Predictions of a model fitted to DFT for real and hypothetical materials (not calculations):

Q: What does ML-r²SCAN shifted to the HSE06 gap give for ZnBeO2 (Cm)?
A: The birefringence at long wavelengths is 0.027.

Q: What does ML-r²SCAN+rVV10 shifted to the HSE06 gap give for SnP2Se3S3 (R3)?
A: The birefringence at long wavelengths is 0.37.

Task: estimate the ML-r²SCAN+rVV10 shifted to the HSE06 gap result for C$_4$H$_4$Cl$_6$Al$_2$O$_2$ (P2$_1$/c, No. 14).
Answer: birefringence at long wavelengths 0.069

Q: What does ML-r²SCAN+rVV10 shifted to the HSE06 gap give for SnCs$_3$PS$_7$ (P$\bar{1}$, No. 2)?
A: The birefringence at long wavelengths is 0.144.

Task: estimate the ML-r²SCAN shifted to the HSE06 gap result for Sr$_3$Ge$_6$O$_9$N$_4$ (P3, No. 143).
Answer: birefringence at long wavelengths 0.0217

Q: What does ML-r²SCAN shifted to the HSE06 gap give for NdGdO2(O2) (Cm)?
A: The birefringence at long wavelengths is 0.096.

Task: estimate the ML-r²SCAN shifted to the HSE06 gap result for Ag$_2$CuMgF$_6$ (silver copper magnesium fluoride) (P2$_1$/c, No. 14).
Answer: birefringence at long wavelengths 0.0182

Q: What does ML-r²SCAN+U shifted to the HSE06 gap give for CoSrSeO$_6$ (C2, No. 5)?
A: The birefringence at long wavelengths is 0.232.

Q: What does ML-r²SCAN+rVV10 shifted to the HSE06 gap give for K3AsTe3 (C2/m)?
A: The birefringence at long wavelengths is 0.33.

Q: What does ML-r²SCAN shifted to the HSE06 gap give for Rb$_7$NaZn$_2$O$_6$ (rubidium sodium zinc oxide) (C2/c, No. 15)?
A: The birefringence at long wavelengths is 0.043.

Q: What does ML-r²SCAN+U shifted to the HSE06 gap give for ZnGaRhO$_4$ (zinc gallium rhodium oxide) (Imma, No. 74)?
A: The birefringence at long wavelengths is 0.060.

Task: estimate the ML-r²SCAN shifted to the HSE06 gap result for KBa$_3$NbO$_6$ (potassium barium niobium oxide) (R$\bar{3}$c, No. 167).
Answer: birefringence at long wavelengths 0.0184

Task: estimate the ML-r²SCAN+rVV10 shifted to the HSE06 gap result for BiMnEu$_6$KSe$_3$Br$_{12}$ (P$\bar{1}$, No. 2).
Answer: birefringence at long wavelengths 0.097

Task: estimate the ML-r²SCAN+U+rVV10 shifted to the HSE06 gap result for VTl$_4$TiNa$_2$Br$_{12}$ (P$\bar{1}$, No. 2).
Answer: birefringence at long wavelengths 0.033

Q: What does ML-r²SCAN shifted to the HSE06 gap give for KCoTiSe$_3$ (potassium cobalt titanium selenide) (P2$_1$/m, No. 11)?
A: The birefringence at long wavelengths is 1.14.

Task: estimate the ML-r²SCAN+rVV10 shifted to the HSE06 gap result for K$_3$La$_3$PaS$_8$ (potassium lanthanum protactinium sulfide) (R$\bar{3}$m, No. 166).
Answer: birefringence at long wavelengths 0.158